Estimated by a model fitted to DFT

| Compound | Method | Remark | Work of separation [J/m²] |
|---|---|---|---|
| P (010) (Cmce)/SiO2 (101) (I-42d) stack | ML-estimated r²SCAN+rVV10 | - | 0.95 |
| MgAg (111) (Pm-3m)/Na (111) (Im-3m) stack | ML-estimated r²SCAN+rVV10 | - | 1.2 |
| Ta (100) (Im-3m)/ZrO2 (11-1) (P21/c) stack | ML-estimated r²SCAN+rVV10 | this method failed a lab check: work of separation | 2.46 |
| PdCu3 (110) (Pm-3m)/HfRu (110) (Pm-3m) stack | ML-estimated r²SCAN+rVV10 | - | 4.06 |
| Pr2O3 (0001) (P-3m1)/Ag2GeS3 (010) (Cmc21) stack | ML-estimated r²SCAN+rVV10 | - | 1.04 |
| Ta (110) (Im-3m)/Ru7B3 (11-20) (P63mc) stack | ML-estimated r²SCAN+rVV10 | - | 6.28 |
| Cu15Si4 (100) (I-43d)/CsPbF3 (100) (Pm-3m) stack | ML-estimated r²SCAN+rVV10 | this method failed a lab check: work of separation | 0.77 |
| PdSi (011) (Pnma)/Ti2InN (0001) (P63/mmc) stack | ML-estimated r²SCAN+rVV10 | - | 3.89 |
| P63/mmc Pr(0001) on Im-3m Na(111) | ML-estimated r²SCAN+rVV10 | - | 0.8 |
| F-43m AlAs(100) on P42/nmc HfO2(001) | ML-estimated r²SCAN+rVV10 | - | 1.44 |
| ZrPtGe (001) (Pnma)/Bi2O2Te (101) (I4/mmm) stack | ML-estimated r²SCAN+rVV10 | this method failed a lab check: work of separation | 1.63 |
| Ta (110) (Im-3m)/PbO (100) (Pbcm) stack | ML-estimated r²SCAN+rVV10 | this method failed a lab check: work of separation | 0.84 |
| Fm-3m LaMg3(100) on Pm-3m NdCd(100) | ML-estimated r²SCAN+rVV10 | - | 2.35 |
| MgAl2C2 (0001) (P-3m1)/SrS (100) (Fm-3m) stack | ML-estimated r²SCAN+rVV10 | - | 0.63 |
| interface between Ga (010) and GaN (10−10) (wurtzite type) | ML-estimated r²SCAN+rVV10 | this method failed its lab check | 1.97 |
| SiTe2 (10-10) (P-3m1)/ZnSiO3 (110) (C2/c) stack | ML-estimated r²SCAN+rVV10 | this method failed a lab check: work of separation | 0.33 |
| RbGeI3 (100) (Pm-3m)/PrOI (001) (P4/nmm) stack | ML-estimated r²SCAN+rVV10 | - | 0.18 |
| interface between Ca (001) and N-ended MoN (11−20) (δ-MoN type) | ML-estimated r²SCAN+rVV10 | this method has passed no lab check, and failed one on pairs that react | 2.42 |
| CuAl2 (211) (I4/mcm)/GdSb (100) (Fm-3m) stack | ML-estimated r²SCAN+rVV10 | - | 1.58 |
| Ag (111) (Fm-3m)/TaAs2 (20-1) (C2/m) stack | ML-estimated r²SCAN+rVV10 | - | 1.78 |
| Sc5Ge3 (0001) (P63/mcm)/Na2Se (111) (Fm-3m) stack | ML-estimated r²SCAN+rVV10 | this method failed a lab check: work of separation | 1.12 |
| TaGe2 (0001) (P6222)/MgPd (111) (Pm-3m) stack | ML-estimated r²SCAN+rVV10 | - | 2.84 |
| Be (10-11) (P63/mmc)/Cu2CdSiSe4 (010) (Pmn21) stack | ML-estimated r²SCAN+rVV10 | this method failed a lab check: work of separation | 0.89 |
| Tl (10-11) (P63/mmc)/Hf3AlN (010) (Cmcm) stack | ML-estimated r²SCAN+rVV10 | - | 2.37 |